Machine-learning estimates, not calculations

With ML-predicted HSE06, we obtain for the nearest-neighbour pair of a single O interstitial and substitutional O on the Hf site in polar orthorhombic HfO2 (remark: shallow levels aren't counted) a position of the 0/-2 level above the VBM of 2.11 eV.
Calculations on Ti substituting for C adjacent to an interstitial F atom in 4H-SiC with surrogate HSE06 (remark: shallow levels aren't counted) yield a ε(0/-1) above the valence band maximum of 1.58 eV.
With estimated HSE06, we obtain for the 1NN complex of one Fe atom in place of a host Al atom with the H interstitial in α-Al2O3 (remark: shallow levels aren't counted) a transition level above valence band (+2/+1) of 0.7 eV.